Learned estimates of DFT results for real and hypothetical materials (not simulated directly)

ML-r²SCAN+U+rVV10 predicts that CaYNiF7 (Pnma) (absolute temperature 300 K) has an isotopically pure lattice thermal conductivity of 2.41 W/(m K).
ML-r2SCAN gives GaGeCN (Pmn21) a mean lattice thermal conductivity with one isotope of each element at 300 K by the Boltzmann equation in r2SCAN of 185 W/(m K).
ML-r2SCAN gives RuTcO4 (P-421m) a mean lattice thermal conductivity with one isotope of each element at 300 K by the Boltzmann equation in r2SCAN of 36 W/(m K).
ML-r²SCAN+rVV10 gives YMoPSeS2 (P21/c) a mean lattice thermal conductivity with one isotope of each element at 300 K by the Boltzmann equation in r2SCAN of 4.2 W/(m K).
ML-r2SCAN predicts that Pt2Rh2O7 (Fd-3m) has a mean lattice thermal conductivity with one isotope of each element at 300 K by the Boltzmann equation in r2SCAN of 49 W/(m K).
ML-r²SCAN+rVV10 predicts that UTe3O12 (R-3) (temperature: 300) has a mean lattice thermal conductivity with one isotope of each element at 300 K by the Boltzmann equation in r2SCAN of 26.5 W/(m K).
ML-r2SCAN predicts that PrSiBO5 (Cmc21) (absolute temperature 300 K) has an isotopically pure lattice thermal conductivity of 5.4 W/(m K).
ML-r2SCAN gives BaAuGaO4 (Pnna) (temperature: 300) a mean lattice thermal conductivity with one isotope of each element at 300 K by the Boltzmann equation in r2SCAN of 4.2 W/(m K).
ML-r2SCAN predicts that Ga8Hg2S3O23 (Pm) has a mean lattice thermal conductivity with one isotope of each element at 300 K by the Boltzmann equation in r2SCAN of 1.83 W/(m K).
ML-r²SCAN+rVV10 gives LiSr7Bi3Te3 (R3) a mean lattice thermal conductivity with one isotope of each element at 300 K by the Boltzmann equation in r2SCAN of 1.26 W/(m K).
ML-r²SCAN+rVV10 gives MgHBr (R-3m) a mean lattice thermal conductivity with one isotope of each element at 300 K by the Boltzmann equation in r2SCAN of 6.4 W/(m K).
ML-r2SCAN gives K2PtS2 (Immm) a mean lattice thermal conductivity with one isotope of each element at 300 K by the Boltzmann equation in r2SCAN of 4.3 W/(m K).
ML-r²SCAN+rVV10 gives Zn2AsP7O22 (P-43m) (temperature: 300) a mean lattice thermal conductivity with one isotope of each element at 300 K by the Boltzmann equation in r2SCAN of 1.44 W/(m K).
ML-r2SCAN gives CaYNiSe3 (Cmcm) (absolute temperature 300 K) an isotopically pure lattice thermal conductivity of 1.47 W/(m K).
ML-r2SCAN predicts that GdNbO4 (C2/c) (at 300 K) has an isotopically pure lattice thermal conductivity of 4.5 W/(m K).
ML-r2SCAN gives Sr2SnS4 (P21) (temperature: 300) a mean lattice thermal conductivity with one isotope of each element at 300 K by the Boltzmann equation in r2SCAN of 0.61 W/(m K).
ML-r2SCAN gives In2GaB6N9 (I-4m2) (temperature: 300) a mean lattice thermal conductivity with one isotope of each element at 300 K by the Boltzmann equation in r2SCAN of 31.4 W/(m K).
ML-r2SCAN gives La2ScZnCrNO7 (P-1) (absolute temperature 300 K) an isotopically pure lattice thermal conductivity of 2.56 W/(m K).
ML-r2SCAN gives Lu6MoS12 (R-3) a mean lattice thermal conductivity with one isotope of each element at 300 K by the Boltzmann equation in r2SCAN of 1.64 W/(m K).
ML-r2SCAN gives Ag2TeF6 (R-3) (absolute temperature 300 K) an isotopically pure lattice thermal conductivity of 0.58 W/(m K).
ML-r2SCAN gives KPbIF2 (Cmcm) (absolute temperature 300 K) an isotopically pure lattice thermal conductivity of 0.99 W/(m K).
ML-r2SCAN gives Cu3P2O8 (P-1) (absolute temperature 300 K) an isotopically pure lattice thermal conductivity of 5.8 W/(m K).
ML-r2SCAN predicts that Ba3Y8CdGa4OsO24 (Pm) (absolute temperature 300 K) has an isotopically pure lattice thermal conductivity of 2.38 W/(m K).
ML-r2SCAN predicts that post-perovskite NaCoF3 (absolute temperature 300 K) has an isotopically pure lattice thermal conductivity of 3.19 W/(m K).
ML-r2SCAN predicts that MgCdO2 (R-3m) (at 300 K) has an isotopically pure lattice thermal conductivity of 9.3 W/(m K).
ML-r2SCAN gives TmPSe (Pnma) (absolute temperature 300 K) an isotopically pure lattice thermal conductivity of 6.2 W/(m K).
ML-r2SCAN gives Na2LiRuCa2O6 (P3m1) (temperature: 300) a mean lattice thermal conductivity with one isotope of each element at 300 K by the Boltzmann equation in r2SCAN of 3.6 W/(m K).
ML-r²SCAN+rVV10 predicts that K2Pt3Se4 (Fmmm) has a mean lattice thermal conductivity with one isotope of each element at 300 K by the Boltzmann equation in r2SCAN of 1.60 W/(m K).
ML-r2SCAN predicts that SrDy2Y2PbSe8 (Pnma) (at 300 K) has an isotopically pure lattice thermal conductivity of 0.92 W/(m K).
ML-r2SCAN predicts that RbAsP2O7 (P-1) (absolute temperature 300 K) has an isotopically pure lattice thermal conductivity of 0.94 W/(m K).
ML-r2SCAN gives Cs3RbGaAs3Rh2 (Cm) a mean lattice thermal conductivity with one isotope of each element at 300 K by the Boltzmann equation in r2SCAN of 0.56 W/(m K).
ML-r2SCAN gives Y7V4InP4O32 (C2) (absolute temperature 300 K) an isotopically pure lattice thermal conductivity of 3.13 W/(m K).